Machine-learning estimates for known or invented materials (not calculations):

crystal; method; interface dipole [eV]
film of SiO2(001) [P41212] on CaTiO3(010), lattice match 2; ML-r2SCAN+rVV10; 2.73